This document contains no calculations or measurements, only machine-learned estimates of what each named method would give. Some random noise has been added.

At the surrogate r2SCAN level, the separation energy per unit area (after relaxation, impurity kept on the side that minimizes the energy) for the K(110)-on-molybdenum disilicide-type WSi2(001) interface carrying Cr at a coverage of 1.83 ML (remark: not checked against measurements) is about 0.8 J/m2.
If surrogate r2SCAN+rVV10 is used for Ru(0001) on HfO2(111) (baddeleyite structure) with 13.3 atoms/nm² of C where the two meet (remark: this method failed a lab check: a work of adhesion's change between two substrates), the resulting relaxed interfacial work of separation is about 0.80 J/m2.
Going by surrogate r2SCAN+rVV10, the film-substrate work of separation (including relaxation, with the impurity remaining on the surface where it is more stable) for an overlayer of Ag(001) on V2C(110) (ζ-Fe2N structure) with C at a coverage of 0.89 ML at the buried interface (remark: this method has passed no lab check, and failed one on pairs that react) should be 1.15 J/m².
With exchange and correlation described by surrogate r2SCAN+rVV10, the separation energy per unit area (after relaxation, impurity kept on the side that minimizes the energy) for PtCoO2(11-20) (delafossite structure) coated with Tl(0001), with 9.2e14 S atoms per square centimetre at the boundary (remark: this method has passed no lab check, and failed one on pairs that react) is 1.1 J/m2.
The surrogate r2SCAN+rVV10 functional places the film-substrate work of separation (including relaxation, with the impurity remaining on the surface where it is more stable) for an interface holding H at 10.5 atoms per nm² between Ir(111) and Al-ended 312 MAX-type Ti3AlC2(0001) (remark: this method has passed no lab check, and failed one on pairs that react) at about 3.04 J/m2.
Our surrogate r2SCAN+rVV10 estimate of the relaxed work of separation (cost per unit area of detaching the film, with the impurity on the more favourable face) for a layer of Ru(0001) on a substrate of LiF(001) (rock salt structure) with 4.6 Zr atoms per square nanometre sandwiched between them (remark: this method failed a lab check: a work of adhesion's change between two substrates) is 1.0 J/m2.
